Machine-learning estimates, not calculations

{"compound": "rutile TiO2", "system": "complex of magnesium in place of one titanium atom and a Na_i interstitial", "method": "estimated HSE06", "reaction energy gain for Mg_Ti(0) + Na_i(+1) → Mg_Ti–Na_i(+1) [eV]": 0.24}
{"compound": "4H-SiC", "space_group": "P63mc", "system": "Si on C's site next to a vacancy of Si", "method": "ML-estimated HSE06", "reaction energy gain for Si_C(+1) + v_Si(0) + 2 h⁺ → Si_C–v_Si(+3) [eV]": 3.55}
{"compound": "InGaZnO4", "space_group": "P2/m", "system": "cadmium substituting for gallium next to tin in place of one gallium atom, an ordered alloy", "method": "ML-estimated HSE06", "charge-conserving binding energy for Cd_Ga(-1) + Sn_Ga(+1) → Cd_Ga–Sn_Ga(0) [eV]": 0.43}
{"compound": "β-Ga2O3", "system": "Si_Ga-F_i complex", "method": "ML-predicted HSE06", "neutral-state association energy [eV]": 3.21}
{"compound": "Hf0.5Zr0.5O2 in hafnia's polar orthorhombic form, with Hf and Zr in alternate (001) planes", "system": "Mn on Zr's site next to interstitial O", "method": "ML-estimated HSE06", "binding energy associated with Mn_Zr(-2) + O_i(-2) → Mn_Zr–O_i(-4) [eV]": -0.14}
{"compound": "zinc-blende InP", "system": "complex of Ga at an In site and P in place of one In atom", "method": "ML-predicted HSE06", "charge-conserving binding energy for Ga_In(0) + P_In(+2) → Ga_In–P_In(+2) [eV]": 0.01}
{"compound": "diamond-cubic Ge", "space_group": "Fd-3m", "system": "nearest-neighbor pair of a potassium atom at an interstitial site and a gallium atom occupying a germanium site", "method": "surrogate HSE06", "pair binding energy at total charge 0 [eV]": 0.42}
{"compound": "hexagonal La2O3", "system": "zinc atom occupying a lanthanum site beside scandium replacing a lanthanum atom", "method": "surrogate HSE06", "binding energy (positive if they attract) (between neutral defects) [eV]": 0.26}